Rough figures, taken from calculations and perturbed at random

monoclinic ZrO2 (P21/c), Y on Zr's site next to Y on Zr's site / approximate DFT-HSE06 / pairing energy (energy released on pairing) for Fermi energy at the conduction band edge -0.42 eV
rutile SnO2 (P42/mnm), F on O's site next to interstitial H / approximate DFT-HSE06 / pairing energy (energy released on pairing) for neutral pair from neutral constituents -0.51 eV
ordered Hf0.5Zr0.5O2 (Pc, monoclinic), Ga-Ga pair (Ga_{Hf}–Ga_{Hf}), alloy with ordered site occupancy / approximate DFT-HSE06 (remark: the host may rearrange around Ga_Hf–Ga_Hf(0)) / transition level (0/2-) above E_v 1.36 eV
wurtzite GaN (P63mc), Cd on Ga's site next to interstitial Li / approximate DFT-HSE06 / donor level (+/0) above E_v -0.02 eV
hafnium dioxide (HfO2) (Pca21, orthorhombic), W atom occupying a Hf lattice site (W_{Hf}) / approximate DFT-HSE06 / acceptor level (0/-) above E_v 5.16 eV
θ-Al2O3 (C2/m), Si on Al's site next to a vacancy of O / approximate DFT-HSE06 / pairing energy (energy released on pairing) for Si_{Al}[0] + Vac_{O}[0] ⇌ (Si_{Al}-Vac_{O})[0] 1.03 eV